Values estimated by a neural network for real and hypothetical materials (not calculations)

| Formula | Method | Remark | Electron injection barrier [eV] |
|---|---|---|---|
| NbS2/1L TiS3 junction | ML-r²SCAN+rVV10 with HSE06 band edges | this method failed a lab check | 0.96 |
| monolayer SnO on ZrTe2 | ML-r²SCAN+rVV10 with HSE06 band edges | this method failed a lab check | 2.71 |